Crystal & Space group & Functional & Result \\
\hline
CoF₂(100) [P4₂/mnm] on an YF₃(101) [Pnma] substrate & - & ML-r2SCAN+rVV10 with HSE06 band edges & valence band offset of CoF₂ with respect to YF₃ 3.3 eV \\
cubic MgTiMoCu & F4̄3m, No. 216 & ML-r2SCAN meta-GGA & modulus of elasticity in shear 48 GPa \\